# Estimates from a network trained on simulations

According to ML-r2SCAN+rVV10, I4mm Pb2ZrTiO6(100) [perovskite (110)] with a Cmcm NiB(010) overlayer (remark: this method failed a lab check) has a work of separation (WoS) of 1.25 J/m^2.
According to ML-r2SCAN with HSE06's shift, amorphous B57Si16K14La13 oxide (remark: a learned potential made the glass; this method failed a lab check) has an estimated Tauc gap energy E_T of 6.66 eV.
At the ML-r²SCAN level, Ag1 Cu1 Si1 (space group P6_3/mmc) shows a formation energy per atom of 0.19 eV per atom.
According to ML-HSE06, MnGa2Te2S2 (space group C2) has a high-frequency dielectric constant ε_∞ of 6.64.
At the ML-HSE06 level, the (110) facet of strontium tungstate (space group I4_1/amd) (from the bulk band edges) shows an E_vac − E_VBM of 8.82 eV.
According to ML-r2SCAN+rVV10, the (50-2) surface of NdRhSe3 (space group P21/m) (from the bulk band edges) (remark: 4f levels left out) has an E_vac − E_VBM of 5.06 eV.
At the ML-HSE06 + SOC level, Zn0.8125Cd0.1875S0.625Te0.375/In0.3125Al0.6875As on InP(001) (remark: this method failed a lab check) shows a VBO (Zn0.8125Cd0.1875S0.625Te0.375 − In0.3125Al0.6875As) of -0.18 eV.
According to ML-r2SCAN+rVV10 with HSE06 band edges, a Pd(001) coating on Li2O(110) has an n-SBH of 4.05 eV.
At the ML-HSE06 level, a Nb-on-Hf substitution in Hf3 Mn1 O8 (space group P2) (remark: further charges may be stable) shows a (+1/0) thermodynamic transition level above the valence band edge of 2.78 eV.
According to ML-r2SCAN+rVV10, KMoO3(IO3) (space group P21/c) has a bulk modulus B_0 of 39.7 GPa.
According to ML-r2SCAN with HSE06 band edges, ScPd3 on diamond(110) (remark: this method failed a lab check) has an n-SBH of 4.18 eV.
At the ML-r²SCAN level, the neutral O vacancy in Er3 Fe2 Ga3 O12 (space group Ia-3d) (in the oxygen-rich limit) shows a defect formation energy of 4.67 eV.
At the ML-r2SCAN+rVV10 with HSE06 band edges level, Pmc2_1 AlGaN2(010) [wurtzite (10-10)] with a R-3m CaCN2(01-12) overlayer shows a VBO (CaCN2 − AlGaN2) of 0.01 eV.
According to ML-r2SCAN+rVV10 with HSE06 band edges, R3c BiAlO3(11-20) with a P6_3mc ZnO(10-10) overlayer has a VBO (ZnO − BiAlO3) of 0.14 eV.
At the ML-HSE06 + SOC level, the junction between In0.25Al0.75As0.375P0.625 and Al0.5625Ga0.4375As, coherently strained to (001)-oriented GaAs (remark: this method failed a lab check) shows a VBO (In0.25Al0.75As0.375P0.625 − Al0.5625Ga0.4375As) of -0.36 eV.
At the ML-r2SCAN+rVV10 level, non-crystalline yttrium silicon scandium oxynitride (Y0.55Si0.26Sc0.19O1.397N0.155) (remark: a learned potential made the glass) shows a ΔE_form of -3.43 eV per atom.
According to ML-r2SCAN+rVV10, Bi2 Ga1 Na1 Rb2 (space group Ibam) has a CBM effective mass of 0.29 m₀.
At the ML model of the study of a defect (r2SCAN, against HSE06's band edges, with one trapped carrier's self-interaction removed) level, a N-on-Se substitution in Be3 Se4 Zn1 (space group P-43m) (remark: further charges may be stable) shows a defect formation energy (DFE) with E_F at the center of the band gap, under defect-favoring growth conditions of 1.29 eV.
At the ML-r2SCAN with HSE06 band edges level, the O vacancy in lanthanum(III) tungstate (space group Pbcn) (remark: further charges may be stable) shows a (0/-1) thermodynamic transition level above the valence band edge of 5.78 eV.
At the ML-HSE06 level, an Al-on-Ti substitution in titania (space group P2_1/c) (remark: further charges may be stable) shows a (0/-1) thermodynamic transition level above the valence band edge of 0.58 eV.
At the ML-r2SCAN with hybrid band edges level, the a-Sr0.6La0.4O1.2–GaN interface (remark: a learned potential made the glass; this method failed a lab check) shows a CBO (Sr0.6La0.4O1.2 − GaN) of 1.28 eV.
According to ML-r²SCAN, Ga1 La3 N1 (space group Imma) has a bulk modulus B_0 of 67 GPa.
At the ML-r2SCAN+rVV10 level, Bi2 O5 S1 (space group P-1) shows an isotropic average of the lattice thermal conductivity tensor at 300 K without isotopic disorder (phonon Boltzmann equation, r2SCAN meta-GGA) of 1.15 W/mK.
According to ML-r²SCAN, amorphous Ta58Ba33Zr9 oxide (remark: a learned potential made the glass) has an ε(0) of 15.7.